However they are worded, all statements below give machine-learned estimates of the named method's results, not calculations or measurements. Some random noise has been added.

The ML-predicted HSE06 prediction for the complex binding energy (neutral pair from neutral constituents, positive if bound) of interstitial S neighboring Zr replacing Ti in rutile TiO2 (P42/mnm) is about 0.4 eV.
[ML-predicted HSE06] The Eb (positive = bound) for neutral defects for the Cl_{O}–Mnᵢ pair in theta-Al₂O₃ is -0.3 eV.
The value we adopt for the ML-predicted HSE06 binding energy (positive if they attract) (between neutral defects) of a Se–Al defect pair (Se_{O}–Alᵢ) in α-quartz germanium(IV) oxide is about -0.71 eV.
According to ML-predicted HSE06, the pair binding energy (positive means attraction) for neutral defects for Ge substituting for Al paired with Se substituting for O (GeAl–SeO) in θ-aluminium oxide equals about -1.3 eV.
If ML-predicted HSE06 is used for a Na–Mo defect pair (Na_i–Mo_i) in hafnon (hafnium(IV) silicate), the resulting E_bind for neutral pair from neutral constituents (> 0 is attractive) is 0.5 eV.
Applied to interstitial Au next to interstitial Zr in HfSiO4 (I41/amd), ML-predicted HSE06 gives the pair binding energy for neutral defects (positive if bound) as 3.5 eV.
The binding energy of the complex (positive means attraction) for neutral pair from neutral constituents that ML-predicted HSE06 assigns to a vacancy of As next to Br on As's site in zinc-blende BAs is 1.8 eV.
At the ML-predicted HSE06 level, the binding energy (positive if they attract) (between neutral defects) for substitutional Cl on the O site next to substitutional Ni on the Sc site (ClO–NiSc) in cubic scandium sesquioxide is about 2.6 eV.
Turning to the Cd_In–Ru_i center in bixbyite indium oxide (No. 206), the ML-predicted HSE06 binding energy Eb (isolated defects minus complex) for neutral pair from neutral constituents amounts to about 2.93 eV.
